# Machine-learning estimates for known or invented materials (not simulated directly)

ML-r2SCAN with HSE06 band edges run on B4Li3NO6 (R3), N vacancy (remark: further charges may be stable) finished: (0/-1) defect level above the top of the valence band = 5.9 eV
ML-PBE0 run on Ba4C3Mg2N8O12Si6 (P-1) finished: static k value = 9
ML-r2SCAN+rVV10 run on Ba2HfTe4 (Pbam) finished: bulk modulus = 36 GPa
ML-r²SCAN run on Mg2SSb (R-3m), neutral Mg vacancy, at the Mg-rich extreme finished: defect formation enthalpy ΔH_f = 1.7 eV
an ML model of a dielectric-dependent hybrid + SOC run on junction between PbSnO3 and LaAl0.5Sc0.5O3 (substrate: Ba0.5Pb0.5Hf0.5Ti0.5O3(001)) (remark: this method failed a lab check) finished: conduction band offset E_c(LaAl0.5Sc0.5O3) − E_c(PbSnO3) = 2.6 eV
ML-r²SCAN run on Pd2SnY3 (P4/mmm) finished: plasma frequency = 4.4 eV
ML-r²SCAN run on As4Ba3In2O16 (P2_1/c) finished: hole mass = 14 m_0
ML-r²SCAN run on P2Sr (P2_1/m), (10-2) facet finished: specific surface energy = 0.6 J m-2